Estimated by a model fitted to DFT

| Formula | Functional | Remark | Work of separation per unit area [J m-2] |
|---|---|---|---|
| TcP₃(100) covered by TiSi(210) | estimated r2SCAN+rVV10 | this method failed a lab check: work of separation | 2.59 |
| PbI₂(0001) [4H polytype] covered by cubic GaN(110) | estimated r2SCAN+rVV10 | - | 0.25 |
| InP(100) covered by MoSi₂(101) | estimated r2SCAN+rVV10 | this method failed a lab check: work of separation | 2.25 |
| Im-3m Li(111) on Fm-3m Rh2P(111) | estimated r2SCAN+rVV10 | - | 2.39 |
| P4/mmm FePt(100) on F-43m HfPdSn(110) | estimated r2SCAN+rVV10 | this method failed a lab check: work of separation | 3.44 |
| CaCN₂(011̄2) covered by Bi₂Ir₂O₇(110) | estimated r2SCAN+rVV10 | this method failed a lab check: work of separation | 1.25 |
| BaI₂(101) covered by RbI(110) | estimated r2SCAN+rVV10 | - | 0.32 |
| Cs₂PtCl₆(100) covered by TiAl(001) | estimated r2SCAN+rVV10 | this method failed a lab check: work of separation | 0.6 |
| Hf₂Si(001) covered by LaPd₃(100) | estimated r2SCAN+rVV10 | - | 4.8 |
| Si₂N₂O(110) covered by TiSi₂(010) [Cmcm] | estimated r2SCAN+rVV10 | this method failed a lab check: work of separation | 2.72 |
| P-421c Pd4S(110) on P63/mmc YCuO2(10-10) | estimated r2SCAN+rVV10 | this method failed a lab check: work of separation | 1.53 |
| P-3m1 SrMg2Bi2(10-11) on Fd-3m C(111) | estimated r2SCAN+rVV10 | - | 1.48 |
| RbSmO₂(101̄4) covered by Ru₂Si(010) | estimated r2SCAN+rVV10 | this method failed a lab check: work of separation | 1.13 |
| P-4m2 InGaAs2(112) [zincblende (110)] on Fm-3m RbH(110) | estimated r2SCAN+rVV10 | - | 1.12 |
| CuMnAs(100) covered by CuAu(101) | estimated r2SCAN+rVV10 | - | 2.28 |
| I4/mmm VNi3(112) on P4/mmm K2PtCl4(111) | estimated r2SCAN+rVV10 | this method failed a lab check: work of separation | 1.41 |
| CaSO₄(010) covered by Mo₃B₂(100) | estimated r2SCAN+rVV10 | this method failed a lab check: work of separation | 0.86 |
| PtCoO₂(011̄2) covered by monoclinic MoO₂(010) | estimated r2SCAN+rVV10 | - | 1.03 |
| AuZn(111) covered by tetragonal YSi₂(001) | estimated r2SCAN+rVV10 | - | 2.18 |
| Nb(100) covered by YbHg(100) | estimated r2SCAN+rVV10 | - | 2.66 |
| P3121 GeO2(10-10) on P-3m1 Ba5Nb4O15(0001) | estimated r2SCAN+rVV10 | - | 0.99 |
| P42/mnm SnO2(110) on F-43m ScPtSb(110) | estimated r2SCAN+rVV10 | - | 1.5 |
| I4/mmm ZrAl3(001) on Im-3 IrAs3(100) | estimated r2SCAN+rVV10 | this method failed a lab check: work of separation | 2.15 |
| Fm-3m Ir(111) on Pm-3m PdCu3(100) | estimated r2SCAN+rVV10 | - | 4.13 |